At the ML-r2SCAN+rVV10 level, Cu3Au(111) on NiSi2(111) (fluorite structure) (remark: this method failed a lab check) shows a reversible work per unit area to separate the interface into two free surfaces of 2.55 J/m^2.

According to ML-r2SCAN+rVV10, the Tl(0001)–BaO-terminated cubic perovskite-type BaTiO3(001) interface (remark: this method failed a lab check) has a reversible work per unit area to separate the interface into two free surfaces of 0.43 J/m^2.

At the ML-r2SCAN+rVV10 level, the Sb(0001)–Ti-terminated 211 MAX-type Ti2SC(0001) interface (remark: this method failed a lab check) shows a reversible work per unit area to separate the interface into two free surfaces of 2.19 J/m^2.

According to ML-r2SCAN+rVV10, Sb(0001) on MoB(112) (α-MoB structure) (remark: this method failed a lab check) has a reversible work per unit area to separate the interface into two free surfaces of 1.25 J/m^2.

According to ML-r2SCAN+rVV10, Ir(111) on Li2SiO3(100) (lithium metasilicate structure) (remark: this method failed a lab check) has a reversible work per unit area to separate the interface into two free surfaces of 0.57 J/m^2.

According to ML-r2SCAN+rVV10, the Au(001)–molybdite-type MoO3(100) interface (remark: this method failed a lab check) has a reversible work per unit area to separate the interface into two free surfaces of 0.51 J/m^2.

At the ML-r2SCAN+rVV10 level, the Cr(110)–CuAl2-type Ni2B(112) interface (remark: this method failed a lab check) shows a reversible work per unit area to separate the interface into two free surfaces of 4.43 J/m^2.

According to ML-r2SCAN+rVV10, the Ag(001)–calcium hexaboride-type LaB6(111) interface (remark: this method failed a lab check) has a reversible work per unit area to separate the interface into two free surfaces of 1.38 J/m^2.

At the ML-r2SCAN+rVV10 level, the NiAl(110)–bixbyite-type Y2O3(110) interface (remark: this method failed a lab check) shows a reversible work per unit area to separate the interface into two free surfaces of 1.32 J/m^2.

According to ML-r2SCAN+rVV10, Pt(001) on LaB6(111) (calcium hexaboride structure) (remark: this method failed a lab check) has a reversible work per unit area to separate the interface into two free surfaces of 3.49 J/m^2.

At the ML-r2SCAN+rVV10 level, the Cu3Au(111)–CrB-type TaB(101) interface (remark: this method failed a lab check) shows a reversible work per unit area to separate the interface into two free surfaces of 3.36 J/m^2.

According to ML-r2SCAN+rVV10, the Pb(001)–zircon-type ScPO4(100) interface (remark: this method failed a lab check) has a reversible work per unit area to separate the interface into two free surfaces of 0.35 J/m^2.

At the ML-r2SCAN+rVV10 level, the Ta(110)–Ti-terminated 312 MAX-type Ti3SiC2(0001) interface (remark: this method failed a lab check) shows a reversible work per unit area to separate the interface into two free surfaces of 4.80 J/m^2.

According to ML-r2SCAN+rVV10, the Tl(0001)–Si3N4(0001) (α-silicon nitride type) interface (remark: this method failed a lab check) has a reversible work per unit area to separate the interface into two free surfaces of 0.79 J/m^2.

At the ML-r2SCAN+rVV10 level, the Bi(0001)–fluorite-type CaF2(111) interface (remark: this method failed a lab check) shows a reversible work per unit area to separate the interface into two free surfaces of 0.20 J/m^2.

At the ML-r2SCAN+rVV10 level, V(110) on SiO2(001) (α-cristobalite structure) (remark: this method failed a lab check) shows a reversible work per unit area to separate the interface into two free surfaces of 3.06 J/m^2.